Estimates for ideal, clean interfaces

Formula & Functional & Remark & Work of separation (WoS) [J/m2] \\
\hline
V(100) (Im-3m)/MoO$_3$(100) (Pnma) junction & estimated r²SCAN+rVV10 & this method failed a lab check: work of separation & 2.9 \\